Output of a DFT surrogate for materials that may not exist:

Crystal  Symmetry  System  Theory  Remark  Result
Al  P6_3/mmc, hexagonal  aluminum diffusion via vacancies, path: the easiest  ML-r2SCAN on a learned potential's paths  -  migration energy barrier 0.6 eV
hexagonal CdS(10-10)/cubic AlP(110) heterojunction  -  -  ML-r2SCAN+rVV10 with HSE06 band edges  -  barrier height for holes going from CdS to AlP -0.4 eV
BaY  Cmcm, orthorhombic  (010) slab  ML-r2SCAN meta-GGA  -  specific surface energy 0.3 J/m^2
C7H17Cl3NOTa  P-1, triclinic  -  ML-r2SCAN+rVV10  -  ΔEf -0.4 eV per atom
NpB6O12  R-3, rhombohedral  B_Np center  ML-DD-RSH-CAM  further charges may be stable  (0/+) charge transition level above the VBM 2.4 eV
Y2CoBiO6  P2_1/c, monoclinic  -  ML-r2SCAN+U and HSE06  -  high-frequency relative permittivity 5.3
Au4Al3  I4/mmm, tetragonal  -  ML-r2SCAN meta-GGA  -  ΔEf -0.3 eV per atom
LiAl2Mo3O8  R-3m, rhombohedral  -  ML-r2SCAN+U  -  effective mass of holes 4 m_e
FrRb2As  Fm-3m, cubic  (110) slab  ML-r2SCAN meta-GGA  -  specific surface energy 0.2 J/m^2
ordered Ga0.5Sc1.5N  P6_3/mmc, hexagonal  (10-10) slab  ML-r2SCAN+rVV10  -  work function Φ 3.0 eV
cubic BaNbO3(100)/hexagonal NbAu2(11-20)  -  -  ML-r2SCAN+rVV10  this method failed a lab check  work of separation W_sep 2.3 J/m^2
CaAlO(BO3)  Ccc2, orthorhombic  Al_B center  ML-HSE06 hybrid DFT  further charges may be stable  (-/0) charge transition level above the VBM 6.5 eV
Ba4AsTe2Cl  R-3m, rhombohedral  -  ML-r2SCAN+rVV10  -  bulk modulus B0 32 GPa
RhSeF  P6_3mc, hexagonal  -  ML-HSE06 hybrid DFT  -  predicted band gap Eg 2.2 eV
wurtz-stannite AgCd2GaS4(110) with a hexagonal Tm(0001) overlayer  -  -  ML-r2SCAN+rVV10 with HSE06 band edges  this method failed a lab check; 4f levels left out  electron barrier height 0.1 eV
Ru(0001) in contact with fluorite-structured PbF2(111)  -  -  ML-r2SCAN+rVV10 with HSE06 band edges  -  electron barrier height 2.4 eV
amorphous Hf58Al42 oxynitride with 14% N  -  -  ML-r2SCAN meta-GGA  a learned potential made the glass  static k value 16
Bi  R-3m, rhombohedral  dilute-limit Sc incorporation  ML-r2SCAN+rVV10  -  E_sol relative to the pure solute element -0.1 eV
Bi3ZnO7  P21  (001) surface, from the bulk band edges  ML-HSE06 hybrid DFT  -  ionization energy 6.2 eV
ZnCdSe (Zn content 18.75%)/In0.6875Al0.3125As0.625P0.375 interface, coherently strained to (001)-oriented InP  -  -  ML-HSE06 with spin–orbit coupling  this method failed a lab check  barrier height for electrons going from Zn0.1875Cd0.8125Se to In0.6875Al0.3125As0.625P0.375 0.4 eV
Ba2AuGa  Amm2  -  ML-r2SCAN meta-GGA  -  plasma frequency ωp 2.7 eV
GaAs/AlAsP (P content 75%) interface, coherently strained to (110)-oriented GaAs0.25P0.75  -  -  ML-HSE06 with spin–orbit coupling  this method failed a lab check  barrier height for holes going from GaAs to AlAs0.25P0.75 1.1 eV
amorphous Al2O3 with a Bi3Ti overlayer  -  -  ML-r2SCAN meta-GGA  a learned potential made the glass; this method failed a lab check  effective workfunction Φ_eff 4.2 eV
Rh5IrSi3O15  P21/m  carriers: electrons  ML-HSE06 with spin-orbit coupling where it matters, over all directions  -  electron effective mass m* 1.9 m_e